Estimates, from a fitted model

# ML-estimated refraction index; ML-estimated polycrystalline bulk modulus [GPa]; ML-estimated electronic permittivity; ML-estimated volume per atom [Å³/atom]
HCa4(BN2)3, 2.0, 86, 3.9, 12.63
Rb4Mg3H3O12, 1.6, 37.6, 2.5, 14.07
Mn3SiS4Ni3F14, 1.6, 55, 2.7, 14.00
K2Cd(CO3)2, 1.6, 52, 2.7, 13.39
Li2Mg(GeO3)2, 1.7, 86, 2.8, 11.06
(NH4)2SnF6, 1.4, 21.7, 2.1, 8.80
MgZn(GeO3)2, 1.8, 130, 3.3, 10.88
KFeGe3O8, 1.7, 61, 3.0, 14.43